Output of a DFT surrogate (not calculations):

We ran ML-HSE06+SOC on the AlP/In₀.₁₈₇₅Al₀.₇₅Ga₀.₀₆₂₅P heterojunction, pseudomorphic on GaAs(001) (remark: this method failed a lab check) and found that its CBO (In₀.₁₈₇₅Al₀.₇₅Ga₀.₀₆₂₅P − AlP) is 0.19 eV.
We ran ML-HSE06 on Zn₂FeRh₃O₈(0001) in R3̄m (from the bulk band edges) and found that its VBM depth below vacuum is 5.17 eV.
We ran ML-r²SCAN+rVV10 on melt-quenched amorphous Hf₀.₄₃La₀.₂₉Al₀.₂₈Ox (remark: a learned potential made the glass) and found that its mass density (ρ) is 6.97 g/cm3.
We ran ML-r²SCAN+rVV10 on Si₂BiSb in R3̄m and found that its ħω_p is 7.67 eV.
We ran ML-r²SCAN+rVV10 on CuInS₂ (101) covered by KHoS₂ (101̄4) (remark: this method failed a lab check) and found that its work of separation is 0.56 J/m².
When melt-quenched amorphous P₀.₅Ag₀.₃₃Si₀.₁₇ is calculated with ML-r²SCAN+rVV10 (remark: a learned potential made the glass), the formation energy relative to the pure elements is 0.06 eV per atom.
We ran ML-r²SCAN+U on CuSiO₃ in P6̄2m and found that its estimated band gap Eg is 2.35 eV.
We ran ML-r²SCAN+D3 on melt-quenched amorphous As₀.₃₉Te₀.₃Ge₀.₁₇S₀.₁₄ (remark: a learned potential made the glass) and found that its energy of formation (E_form) is 0.05 eV per atom.
When Mg₈Sn₂Bi in C2/m is calculated with ML-r2SCAN, the bulk modulus B0 is 41.7 GPa.
We ran ML-r²SCAN+rVV10 on Ca₂Nb₂O₇ (110) covered by BaF₂ (111) (remark: this method failed a lab check) and found that its work of separation is 0.58 J/m².
We ran ML-r²SCAN+U on SrMnBeAlO₅ in P2₁/c and found that its estimated band gap Eg is 1.98 eV.
When a SrTiO₃ (110)/SiC₂N₄ (110) heterostructure is calculated with ML-r²SCAN+rVV10 with HSE06 band edges, the VBO (SrTiO₃ − SiC₂N₄) is -0.10 eV.
We ran ML-r²SCAN+rVV10 with HSE06 band edges on Cd(0001) on ZnGa2O4(001) (spinel structure) and found that its Schottky barrier Φn is 0.75 eV.
We ran ML-r²SCAN+rVV10 on melt-quenched amorphous Ti₀.₅Bi₀.₂₃Ge₀.₂Si₀.₀₇Ox (remark: a learned potential made the glass) and found that its Young's modulus is 81 GPa.
When a neutral O vacancy (VO) in HfTa₄O₁₂ in I4̄ (oxygen-rich environment) is calculated with ML-r2SCAN, the defect formation energy is 5.79 eV.
We ran ML-r²SCAN with HSE06 band edges on ZrRu in contact with AlAs (110) (remark: this method failed a lab check) and found that its Schottky barrier Φn is 0.69 eV.
We ran ML-HSE06 on Ca7Ga3Sn7Te14S4 in Cm and found that its estimated band gap Eg is 0.00 eV.
When cubic GeTe (111) covered by MgF₂ (101) is calculated with ML-r²SCAN+rVV10 (remark: this method failed a lab check), the work of separation is 0.22 J/m².
When Mn₂AlFe₈Pt₂ in P2/m is calculated with ML-r2SCAN, the ħω_p is 4.00 eV.
We ran ML-r²SCAN+rVV10 with HSE06 band edges on YOF (0001) with a Co (0001) overlayer and found that its Schottky barrier Φn is 3.08 eV.
When Cs₂HgS₂ in C2/m is calculated with ML-r²SCAN+rVV10, the electron band mass is 0.56 m_0.
We ran ML-HSE06+SOC on the AlP/Ga₀.₃₁₂₅Al₀.₆₈₇₅Sb heterojunction, pseudomorphic on AlAs₀.₅₅Sb₀.₄₅(001) (remark: this method failed a lab check) and found that its CBO (Al₀.₆₈₇₅Ga₀.₃₁₂₅Sb − AlP) is 0.70 eV.
When Cu migration by the interstitial mechanism in Cu2BeSiTeSe3 in Cm (charge: 1, path: the easiest) is calculated with ML-r²SCAN on a learned potential's paths, the migration energy barrier is 0.14 eV.
We ran ML-r2SCAN on YZnRhSi2 in I-4m2 and found that its ħω_p is 4.36 eV.
We ran ML-r2SCAN on Al(SeH)Se in Pm and found that its ion-clamped dielectric constant is 4.48.
We ran ML-r2SCAN on TbMn₂ in R3 and found that its G is 40.9 GPa.
We ran an ML model of a learned potential on melt-quenched amorphous strontium silicon oxynitride (Sr₀.₆Si₀.₄O₀.₈₆₈N₀.₃₅₅) and found that its mass density (ρ) is 3.93 g/cm3.
When Li2Nb2Ir2TlGa in P-4m2 is calculated with ML-GW (G₀W₀@r²SCAN), the estimated band gap Eg is 0.88 eV.
When a dilute Mg solute in Sb in R-3m is calculated with ML-r²SCAN+rVV10, the solution energy relative to the elemental solute is 0.00 eV.
We ran ML-r2SCAN on the (21-30) surface of Mo2In2C in P63/mmc and found that its electron work function is 4.05 eV.
We ran an ML model of the study of adsorption in HSE06+D4 (starting from r²SCAN's structures) on Ca₂Si₃O₈(100) in C2/m and found that its OH adsorption energy (HSE06+D4) is 1.40 eV.
We ran ML-HSE06 on Li2Al2O(BO3)2 in C2/c and found that its ion-clamped dielectric constant is 2.30.